Estimated by a model fitted to DFT

Task: estimate the surrogate r2SCAN+rVV10 result for P63/mmc Ti2GaC(0001) on P4/nmm BaHCl(001) (remark: this method failed a lab check: work of separation).
Answer: ideal work of separation 0.94 J m-2

Task: estimate the surrogate r2SCAN+rVV10 result for cubic Ir2P(110) on a cubic AuZn(110) substrate.
Answer: ideal work of separation 2.89 J m-2

Q: What does surrogate r2SCAN+rVV10 give for K(110) on LaAlO3(10−10) (rhombohedral perovskite structure) (remark: this method failed a lab check: a work of adhesion's change between two substrates)?
A: The ideal work of separation is 0.53 J m-2.

Task: estimate the surrogate r2SCAN+rVV10 result for P21/m PbTi3O7(001) on R-3m AgInO2(11-20).
Answer: ideal work of separation 1.05 J m-2